Estimated by a model fitted to DFT

silicon, Ge_Si-Be_i complex | surrogate HSE06 | neutral complex dissociation energy 0.09 eV
diamond, B on C's site next to interstitial Na | ML-estimated HSE06 | neutral complex dissociation energy 6.55 eV
3C-SiC [F-43m], interstitial Be adjacent to Sn substituting for C | ML-estimated HSE06 | energy gain upon Sn_C(0) + Be_i(0) → Sn_C–Be_i(0) 0.56 eV
rhombohedral LaAlO3, Re_La substitution paired with a sodium interstitial | surrogate HSE06 | fixed-charge binding energy for Re_La(-1) + Na_i(+1) → Re_La–Na_i(0) 0.65 eV
hexagonal La2O3, Ag on La's site next to interstitial Li | surrogate HSE06 | fixed-charge binding energy for Ag_La(-2) + Li_i(-1) → Ag_La–Li_i(-3) 0.44 eV
HfZrO4 [Pc], 1NN complex of the Cd-on-Hf substitution with P occupying one Zr site, an ordered alloy | estimated HSE06 | binding energy, neutral complex from neutral partners 4.46 eV
β-Ga2O3, Li replacing a Ga atom next to a Mo_Ga substitution | surrogate HSE06 | binding energy (positive if they attract) (Fermi level at the conduction band's bottom) 0.11 eV
wurtzite GaN, substitutional Hf on the Ga site next to a single Mo atom replacing Ga | ML-predicted HSE06 | binding energy (positive if they attract) (Hf_Ga(+1) + Mo_Ga(+3) → Hf_Ga–Mo_Ga(+4)) -1.35 eV
o-HfO2 [Pca21], one Nb atom in place of a host Hf atom with one O atom in an interstitial position as its nearest neighbour | ML-HSE06 | reaction energy gain for Nb_Hf(+1) + O_i(0) → Nb_Hf–O_i(+1) 0.05 eV
germanium, nearest-neighbor pair of a Cr atom at an interstitial site and a V_Ge vacancy | surrogate HSE06 | defect-pair binding energy for v_Ge(-1) + Cr_i(+1) → v_Ge–Cr_i(0) 2.36 eV
wurtzite ZnO, C_Zn-Si_Zn complex | ML-predicted HSE06 | charge-neutral pair binding energy 0.89 eV
SiGe, ordered as zinc blende (the real alloy is random), substitutional P on the Si site adjacent to the Ta-on-Si substitution | ML-HSE06 | binding energy (positive if they attract) (between neutral defects) 0.42 eV
bulk hexagonal BN, interstitial Li adjacent to Mg substituting for B | estimated HSE06 | neutral-state association energy 5.51 eV
fluorite CaF2, H interstitial beside Hf substituting for Ca | estimated HSE06 | binding energy for Hf_Ca(+2) + H_i(+1) → Hf_Ca–H_i(+3) -0.69 eV
monoclinic ZrO2 [P21/c], As on O's site next to In on Zr's site | surrogate HSE06 | neutral-state association energy 2.6 eV
hafnon, HfSiO4, nearest-neighbor pair of Si replacing a Hf atom and substitutional Mg on the Si sublattice | surrogate HSE06 | binding energy (positive if they attract) (Mg_Si(+1) + Si_Hf(0) → Mg_Si–Si_Hf(+1)) 1.75 eV
MgO [Fm-3m], nearest-neighbour configuration of an interstitial Cl atom and one Na atom in an interstitial position | ML-estimated HSE06 | binding energy with pair and constituents neutral 2.93 eV
2H-AlN, Na on Al's site next to O on N's site | ML-HSE06 | equilibrium binding energy at the valence band's top 0.73 eV
β-Si3N4 [P63/m], Cr_i defect next to the O interstitial | ML-estimated HSE06 | binding energy (attraction positive) for Cr_i(0) + O_i(-2) → Cr_i–O_i(-2) 0.83 eV
quartz-type GeO2, complex of a single Mg atom replacing Ge and S on the O sublattice at nearest-neighbour separation | ML-estimated HSE06 | defect-pair binding energy for Mg_Ge(-1) + S_O(0) → Mg_Ge–S_O(-1) 1.46 eV
zinc-blende ZnS, 1NN complex of interstitial Fe with Si occupying one Zn site | ML-estimated HSE06 | binding energy (positive if they attract) (Si_Zn(+2) + Fe_i(+1) → Si_Zn–Fe_i(+3)) -0.92 eV
α-Al2O3 [R-3c], complex of In substituting for Al and Na on the Al site | ML-estimated HSE06 | binding energy (positive if they attract) (Fermi level at the valence band's top) -0.07 eV
2H-WSe2 [P63/mmc], interstitial Li atom directly beside a single Li interstitial | ML-HSE06 | binding energy (positive if they attract) (Li_i(+1) + Li_i(+1) → Li_i–Li_i(+2)) -0.38 eV
zinc-blende GaAs [F-43m], extra Na atom between lattice sites with Cu substituting for Ga as its nearest neighbour | ML-estimated HSE06 | binding energy with pair and constituents neutral 1.69 eV
α-quartz SiO2, complex of phosphorus at a silicon site and a C_i interstitial | estimated HSE06 | binding energy of the +3 complex -1.95 eV
crystalline InGaZnO4, with Ga and Zn ordered in rows, extra, interstitial F atom beside an Y_In substitution | ML-predicted HSE06 | binding energy of the complex formed via Y_In(0) + F_i(-1) → Y_In–F_i(-1) 0.47 eV
tetragonal SrTiO3, nearest-neighbour configuration of a single Li interstitial and interstitial Fe | ML-estimated HSE06 | pair binding energy at total charge +3 0.05 eV
2H-WS2, Re in place of one W atom next to a Se atom occupying a S site | estimated HSE06 | binding energy (positive if they attract) (between neutral defects) -0.06 eV
orthorhombic Si2N2O, Y in place of one Si atom paired with an extra, interstitial Na atom | ML-estimated HSE06 | binding energy of the pair in charge state 0 1.22 eV
wurtzite BeO [P63mc], C in place of one O atom next to F replacing an O atom | surrogate HSE06 | complex binding energy for total charge +1 0.33 eV
anatase TiO2, complex of F occupying one O site and a single Be atom replacing Ti at nearest-neighbour separation | ML-HSE06 | energy gain upon Be_Ti(-2) + F_O(+1) → Be_Ti–F_O(-1) 0.53 eV
ceria (CeO2) [Fm-3m], barium in place of one cerium atom beside substitutional silver on the cerium sublattice | surrogate HSE06 | binding energy (positive if they attract) (Ag_Ce(-2) + Ba_Ce(-2) → Ag_Ce–Ba_Ce(-4)) 0.08 eV